crystal; space group; theory; remark; result
interface of Pb0.5Ca0.5TiO3 with BaTiO3 (substrate: K0.5Ag0.5NbO3(001)); -; an ML model of a dielectric-dependent hybrid+SOC; this method failed a lab check; conduction band offset (BaTiO3 relative to Ca0.5Pb0.5TiO3) -0.18 eV
a-Sm0.7N0.3O1.8/GaN gate stack; -; ML-r²SCAN with hybrid band edges; "a learned potential made the glass; this method failed a lab check; 4f levels left out"; conduction band offset (Sm0.7N0.3O1.8 relative to GaN) 1.42 eV
ordered MgTe0.6Se0.4; I-4m2; ML-r²SCAN+rVV10; -; direction-averaged phonon thermal conductivity of the isotopically pure crystal at 300 K from the Boltzmann transport equation with r2SCAN 9.8 W/(m K)
interface of La0.5Bi0.5Al0.75Sc0.25O3 with BaGe0.25Ti0.75O3 (substrate: KTa0.25Nb0.75O3(001)); -; an ML model of a dielectric-dependent hybrid+SOC; this method failed a lab check; conduction band offset (BaTi0.75Ge0.25O3 relative to La0.5Bi0.5Al0.75Sc0.25O3) -1.12 eV